Predictions of a model fitted to DFT for possibly hypothetical materials (not simulated directly).

1. Zn2SrAs2 [Pnma], strontium vacancy defect, at the chemical potential limit most favorable to the defect: ML-r2SCAN with HSE06 band edges (remark: further charges may be stable) defect formation energy E^f for a mid-gap Fermi level -0.12 eV
2. ordered Ba0.5Sr0.5O [P-1], interstitial zinc: an ML model of the study of a defect (r2SCAN, against HSE06's band edges) (remark: further charges may be stable) defect formation energy for a midgap Fermi level, minimized over the allowed atomic chemical potentials 1.66 eV
3. SnCdAsP [I2_12_12_1], lithium atom occupying a cadmium lattice site, at the chemical potential limit most favorable to the defect: ML-r2SCAN+rVV10 with HSE06 band edges (remark: further charges may be stable) defect formation energy E^f for a mid-gap Fermi level 0.66 eV
4. ZnCd2S3 [Cmc2_1], cadmium vacancy defect, at the chemical potential limit most favorable to the defect: ML-r2SCAN+rVV10 with HSE06 band edges (remark: further charges may be stable) defect formation energy E^f for a mid-gap Fermi level 1.96 eV
5. Sc2GeO5 [Pnnm], beryllium atom occupying a scandium lattice site, at the chemical potential limit most favorable to the defect: ML-r2SCAN with HSE06 band edges (remark: further charges may be stable) defect formation energy E^f for a mid-gap Fermi level 1.01 eV
6. Mo3TeS5 [Cmc2_1], interstitial niobium: an ML model of the study of a defect (r2SCAN+rVV10, against HSE06's band edges) (remark: further charges may be stable) defect formation energy for a midgap Fermi level, minimized over the allowed atomic chemical potentials 3.36 eV
7. ordered CdTe0.75S0.25 [F-43m], sulfur self-interstitial, at the chemical potential limit most favorable to the defect: ML-r2SCAN+rVV10 with HSE06 band edges (remark: further charges may be stable) defect formation energy E^f for a mid-gap Fermi level 1.47 eV
8. ThNI [P4/nmm], Te on I's site, in the growth that favours it most: ML-r2SCAN+rVV10 with HSE06 band edges (remark: further charges may be stable) defect formation energy E^f for a mid-gap Fermi level 0.29 eV
9. BeSiSb2 [I-42d], interstitial hydrogen, at the chemical potential limit most favorable to the defect: ML-r2SCAN with HSE06 band edges (remark: further charges may be stable) defect formation energy E^f for a mid-gap Fermi level 1.90 eV
10. ordered AlP0.125As0.875 [F-43m], iron atom occupying an aluminum lattice site: an ML model of the study of a defect (r2SCAN, against HSE06's band edges, with one trapped carrier's self-interaction removed) (remark: further charges may be stable) defect formation energy for a midgap Fermi level, minimized over the allowed atomic chemical potentials 1.36 eV
11. TaAlCa2O6 [I4/m], nitrogen atom occupying an oxygen lattice site, at the chemical potential limit most favorable to the defect: ML-r2SCAN with HSE06 band edges (remark: further charges may be stable) defect formation energy E^f for a mid-gap Fermi level 1.37 eV
12. CsOH·3H2O [P21/c], Ba on Cs's site, in the growth that favours it most: ML-r2SCAN+rVV10 with HSE06 band edges (remark: further charges may be stable) defect formation energy E^f for a mid-gap Fermi level 0.80 eV
13. Hf7SiO16 [P1], interstitial hydrogen: an ML model of the study of a defect (r2SCAN, against HSE06's band edges) (remark: further charges may be stable) defect formation energy for a midgap Fermi level, minimized over the allowed atomic chemical potentials 0.90 eV
14. Sb4Se3S3 [Pmc21], Ni on Sb's site: an ML model of the study of a defect (r2SCAN+rVV10, against HSE06's band edges) (remark: further charges may be stable) defect formation energy for a midgap Fermi level, minimized over the allowed atomic chemical potentials 0.94 eV
15. In3AgP2Se2 [P-4m2], arsenic atom occupying a selenium lattice site, at the chemical potential limit most favorable to the defect: ML-r2SCAN+rVV10 with HSE06 band edges (remark: further charges may be stable) defect formation energy E^f for a mid-gap Fermi level 0.99 eV
16. MgAg2GeSe4 [I-4], magnesium vacancy defect, at the chemical potential limit most favorable to the defect: ML-r2SCAN with HSE06 band edges (remark: further charges may be stable) defect formation energy E^f for a mid-gap Fermi level 0.93 eV
17. PdGeS3 [C2/m], N on S's site, in the growth that favours it most: ML-r2SCAN+rVV10 with HSE06 band edges (remark: further charges may be stable) defect formation energy E^f for a mid-gap Fermi level 3.01 eV
18. BeYSiN3 [Cc], beryllium self-interstitial, at the chemical potential limit most favorable to the defect: ML-r2SCAN with HSE06 band edges (remark: further charges may be stable) defect formation energy E^f for a mid-gap Fermi level 1.43 eV
19. Sn4Ga2Rb2Cs4Te15 [P-1], indium atom occupying a tellurium lattice site, at the chemical potential limit most favorable to the defect: ML-r2SCAN with HSE06 band edges (remark: further charges may be stable) defect formation energy E^f for a mid-gap Fermi level 1.54 eV
20. TiMgLa2O6 [P2_1/c], copper atom occupying a magnesium lattice site, at the chemical potential limit most favorable to the defect: ML-r2SCAN with HSE06 band edges (remark: further charges may be stable) defect formation energy E^f for a mid-gap Fermi level 0.37 eV
21. AgBaSb [P6_3/mmc], carbon atom occupying an antimony lattice site, at the chemical potential limit most favorable to the defect: ML-r2SCAN+rVV10 with HSE06 band edges (remark: further charges may be stable) defect formation energy E^f for a mid-gap Fermi level 3.54 eV
22. GaCdSbSe [R3m], interstitial hydrogen, at the chemical potential limit most favorable to the defect: ML-r2SCAN+rVV10 with HSE06 band edges (remark: further charges may be stable) defect formation energy E^f for a mid-gap Fermi level 1.70 eV
23. Al2Se3 [Cc], titanium atom occupying an aluminum lattice site, at the chemical potential limit most favorable to the defect: ML-r2SCAN with HSE06 band edges (remark: further charges may be stable) defect formation energy E^f for a mid-gap Fermi level 0.82 eV
24. Ba2OTe [P4/nmm], yttrium atom occupying a tellurium lattice site, at the chemical potential limit most favorable to the defect: ML-r2SCAN+rVV10 with HSE06 band edges (remark: further charges may be stable) defect formation energy E^f for a mid-gap Fermi level 1.29 eV